Output of a DFT surrogate for real and hypothetical materials (not calculations).

Crystal & Symmetry & Case & Method & Remark & Result \\
\hline
monoclinic Li$_{12}$MgSn$_{2}$O$_{9}$ & Pc, No. 7 & - & ML-r2SCAN, quasi-harmonic to first order & - & r²SCAN orientation-averaged coefficient of linear thermal expansion at 300 K 17.1 ppm/°C \\
tetragonal BeMnPF & P4/nmm, No. 129 & neutral beryllium monovacancy, Be-rich limit & ML-DFT (r2SCAN) & - & ΔE$_{f}$ 0.96 eV \\
tetragonal BaHg$_{2}$O$_{2}$F$_{2}$ & P4/mbm, No. 127 & - & ML-DFT (r2SCAN) & - & m$_{h}$* 1.81 m0 \\
cubic Y$_{3}$Ir$_{4}$Sn$_{4}$ & Pm-3m, No. 221 & - & ML-DFT (r2SCAN) & - & compression modulus 134 GPa \\
UFeH6 & R-3m & - & ML-DFT (r2SCAN) & - & m$_{h}$* 8.8 m0 \\
In$_{0.625}$Ga$_{0.375}$As$_{0.375}$P$_{0.625}$/Al$_{0.375}$In$_{0.625}$P heterojunction on GaP$_{0.875}$Sb$_{0.125}$(001) & - & - & ML-HSE06 + spin-orbit coupling & this method failed a lab check & valence band offset ΔE$_{v}$ (positive if lower in In$_{0.625}$Al$_{0.375}$P) 0.48 eV \\
two-layer TaIrSe$_{4}$ & - & - & ML-r2SCAN+rVV10 & this method failed a lab check & ideal work of separation 0.340 J/m2 \\
F solute in hcp Co at 400 K & - & - & ML-DFT (r2SCAN) & - & free energy of grain boundary segregation -1.16 eV \\
Mg2CdTeO2 & Cmc21 & - & ML-r2SCAN and r2SCAN+rVV10 & - & high-frequency relative permittivity 4.74 \\
orthorhombic CuZnGaS$_{3}$ (100) & Cmm2, No. 35 & - & ML-r2SCAN+rVV10 & - & ionization energy 5.37 eV \\
SrHf0.75Ti0.25O3/NaSbO3 on NdScO3(001) & - & - & an ML model of a dielectric-dependent hybrid + spin-orbit coupling & this method failed a lab check & valence band offset ΔE$_{v}$ (positive if lower in NaSbO$_{3}$) 0.28 eV \\
monoclinic KAgBi$_{8}$F$_{26}$ & C2/c, No. 15 & - & ML-DFT (r2SCAN) & without LO-TO splitting & highest-frequency Γ mode without LO–TO splitting 474 cm⁻¹ \\